A (21-31) slab of Cu3IrMg2 (R-3m, rhombohedral) was studied in ML-r2SCAN meta-GGA, where its γ_surf equals 1.60 J/m^2.